Estimates, from a fitted model

Each compound, then its ML-estimated energy gap [electron-volts]
AgGaZrS$_{4}$ | 1.7
AsLiI$_{2}$O$_{8}$ | 4.0
P0.7As0.3 | 0.18
VEuBa$_{2}$O$_{6}$ | 3.2
SrAsS3 | 2.7
Na$_{2}$BeSn$_{2}$S$_{6}$ (#43) | 2.9
Tm$_{0.3}$SSn$_{0.7}$ | 1.1
Ga$_{2}$Na$_{2}$GeSe$_{6}$ | 2.6